Learned estimates of DFT results for possibly hypothetical materials (not calculations):

Task: estimate the ML-r2SCAN meta-GGA result for Sc10InSb4Te2Se4 (Cmce).
Answer: estimated E_g 0.0 eV

Q: What does ML-r2SCAN meta-GGA give for TlLaS₂ (R3m, No. 160)?
A: The estimated E_g is 2.3 eV.